# Values estimated by a neural network for materials that may not exist

1. Ca2Ga3Zn in P3m1: ML-r²SCAN bulk modulus 53 GPa
2. amorphous Al46Si45La9 oxide: ML-r²SCAN (remark: a learned potential made the glass) static dielectric constant 7.4
3. Cu2Au2Se7(010) surface in P-1, from the bulk band edges: ML-r²SCAN ionization potential 5.2 eV
4. MgCa2O4 in I41/amd, pair of Mg_Ca and Ca_Mg antisite defects, charge: 0: ML-r²SCAN+U energy to exchange two nearby atoms 0.8 eV
5. Fm-3m PbSe(110) on I-42d AgInSe2(101): ML-r²SCAN+rVV10 with HSE06 band edges valence offset (film less substrate) 0.5 eV
6. P-4m2 AlGaAs2 (100) [zincblende (110)]/P-4m2 AlGaAs2 (001) [zincblende (100)] stack: ML-r²SCAN+rVV10 (remark: this method failed a lab check) work of separation 1.1 J/m²
7. nickel(II) hexafluorosilicate in Pna21, pair of Si_Ni and Ni_Si antisite defects, charge: 0: ML-r²SCAN energy to exchange two nearby atoms 4.0 eV
8. GeCa3Ag4Bi4(0001) surface in P-3m1: ML-r²SCAN+rVV10 surface energy 0.6 J/m2
9. K6RbTbSe5 in C2/m: ML-r²SCAN (remark: without LO-TO splitting) highest zone-center phonon 187 cm-1
10. Sc2(SeO3)3 in P63/m: ML-r²SCAN shear modulus 13 GPa
11. NaAgZrTe3 in Pnma: ML-r²SCAN+rVV10 shear modulus 14 GPa
12. Hf4Sc2In2Pb3S17 in P21/c: ML-r²SCAN and r²SCAN+rVV10 electronic permittivity 7.9
13. Si0.625Ge0.3125Sn0.0625/Si0.875Ge0.125 on Ge(110): ML-HSE06 + SOC (remark: this method failed a lab check) electron barrier from the first layer into the second -0.2 eV
14. Pm-3m Pd3Sn(100) on Immm K2PtS2(001): ML-r²SCAN+rVV10 (remark: this method failed a lab check) work of separation 0.8 J/m²
15. Li2SeVO4 in P2/m: ML-r²SCAN+U bulk modulus 88 GPa
16. magnesium metaphosphate in C2/c: ML-r²SCAN electronic permittivity 2.5